Compound  Symmetry  Functional  Elastic stiffness C11 [GPa]
Cr1 Mg1 Pd6  P4/mmm, no. 123  ML-r²SCAN  190
Al1 Co2 Sc4  R-3m, no. 166  ML-r²SCAN  135
Ga1 O4 Tl1  I4_1md, no. 109  ML-r2SCAN+U  297
Bi3 La8 P3 Ru3 Sr2  Cmcm, no. 63  ML-r²SCAN  97